Surrogate-model predictions

Fm-3m Al(111) on Pm-3n Nb3Te(111) by ML-predicted r2SCAN+rVV10 -> work of separation 3.27 J m-2
tetragonal Hf3Si2 (111) on a trigonal SrZn2P2 (10-11) substrate by ML-predicted r2SCAN+rVV10 (remark: this method failed a lab check: work of separation) -> work of separation 1.72 J m-2
Im-3m V(110) on P6222 NbSi2(0001) by ML-predicted r2SCAN+rVV10 -> work of separation 5.35 J m-2
Pnma Ni2Ge(101) on P63mc CdSe(0001)A by ML-predicted r2SCAN+rVV10 (remark: this method failed a lab check: work of separation) -> work of separation 1.11 J m-2
MgF2 (100)–Ce (001) interface by ML-predicted r2SCAN+rVV10 (remark: this method failed a lab check: a work of adhesion's change between two substrates) -> work of separation 0.59 J m-2
Pm-3m ErMg(100) on I4/mmm Ba2ZnN2(001) by ML-predicted r2SCAN+rVV10 (remark: this method failed a lab check: work of separation) -> work of separation 1.7 J m-2
cubic MgAl2O4 (110) on a tetragonal InGaP2 (112) [zincblende (110)] substrate by ML-predicted r2SCAN+rVV10 -> work of separation 1.19 J m-2
Ru(0001) on Si-ended Mo3Si(110) (A15 structure) by ML-predicted r2SCAN+rVV10 (remark: this method has passed no lab check, and failed one on pairs that react) -> work of separation 4.56 J m-2
Pnma Ir2Si(001) on F-43m CuCl(100) by ML-predicted r2SCAN+rVV10 (remark: this method failed a lab check: work of separation) -> work of separation 1.35 J m-2
cubic TaN (100) on a γ-AgI (110) substrate by ML-predicted r2SCAN+rVV10 (remark: this method failed a lab check: work of separation) -> work of separation 0.78 J m-2
β′-TaRu (101) on a cubic Pd16S7 (110) substrate by ML-predicted r2SCAN+rVV10 -> work of separation 3.96 J m-2
cubic BN (110) on a tetragonal ZrO2 (100) substrate by ML-predicted r2SCAN+rVV10 -> work of separation 2.38 J m-2
tetragonal TaO2 (100) on a cubic Ta3Al2C (110) substrate by ML-predicted r2SCAN+rVV10 -> work of separation 2.11 J m-2
rhombohedral Ba3As2O8 (0001) on a hexagonal Al5C3N (0001) substrate by ML-predicted r2SCAN+rVV10 -> work of separation 0.55 J m-2
Tl(0001) on Ta3N5(110) (pseudobrookite structure) by ML-predicted r2SCAN+rVV10 (remark: this method failed its lab check) -> work of separation 0.83 J m-2
fluorite-type HgF2 (110) on a monoclinic MgV2O6 (001) substrate by ML-predicted r2SCAN+rVV10 -> work of separation 0.67 J m-2
fcc Rh (111) on a monoclinic Ir4Si5 (100) substrate by ML-predicted r2SCAN+rVV10 -> work of separation 3.79 J m-2
tetragonal AgLaOS (102) on a tetragonal Sr2TiO4 (001) substrate by ML-predicted r2SCAN+rVV10 -> work of separation 1.01 J m-2
hexagonal La (0001) on a tetragonal SnO (001) substrate by ML-predicted r2SCAN+rVV10 (remark: this method failed a lab check: work of separation) -> work of separation 0.93 J m-2
SrVO3 (110)–Au (001) interface by ML-predicted r2SCAN+rVV10 (remark: this method has passed no lab check, and failed one on pairs that react) -> work of separation 0.85 J m-2
cubic RuAl (110) on a bcc Cs (110) substrate by ML-predicted r2SCAN+rVV10 -> work of separation 1.07 J m-2
face-centered cubic Ag (100) on an orthorhombic In4Se3 (010) substrate by ML-predicted r2SCAN+rVV10 (remark: this method failed a lab check: work of separation) -> work of separation 0.6 J m-2
Im-3m Nb(110) on P21/m V2O5(001) by ML-predicted r2SCAN+rVV10 (remark: this method failed a lab check: work of separation) -> work of separation 4.01 J m-2
cubic CoGa (110) on an orthorhombic Ru4Si3 (001) substrate by ML-predicted r2SCAN+rVV10 -> work of separation 3.45 J m-2
BaWO4 (001)–NiAl (110) interface by ML-predicted r2SCAN+rVV10 (remark: this method failed a lab check: a work of adhesion's change between two substrates) -> work of separation 0.58 J m-2
B2 HoMg (100) on a tetragonal NdOBr (001) substrate by ML-predicted r2SCAN+rVV10 (remark: this method failed a lab check: work of separation) -> work of separation 0.63 J m-2
tetragonal InBi (001) on an orthorhombic V2C (110) substrate by ML-predicted r2SCAN+rVV10 -> work of separation 2.91 J m-2
cubic LuS (100) on a perovskite YCrO3 (001) substrate by ML-predicted r2SCAN+rVV10 (remark: this method failed a lab check: work of separation) -> work of separation 2.4 J m-2
Ta-terminated TaB2 (0001)–Ru (0001) interface by ML-predicted r2SCAN+rVV10 (remark: this method has passed no lab check, and failed one on pairs that react) -> work of separation 6.06 J m-2
hexagonal NbN (10-10) on a hexagonal Ho (10-10) substrate by ML-predicted r2SCAN+rVV10 -> work of separation 3.49 J m-2
body-centered tetragonal In (110) on a trigonal Ta2C (01-11) substrate by ML-predicted r2SCAN+rVV10 -> work of separation 2.22 J m-2
cubic K2SiF6 (110) on a spinel Mg2GeO4 (110) substrate by ML-predicted r2SCAN+rVV10 -> work of separation 1.26 J m-2